1. Sc4Si2O [I4/mmm]: ML-r²SCAN mean linear thermal expansion at 300 K 12 ppm/K
2. melt-quenched amorphous Ge₀.₂₈Sn₀.₂₇Hf₀.₂₅Zn₀.₂O₁.₈: ML-r²SCAN (remark: a learned potential made the glass) static dielectric constant 14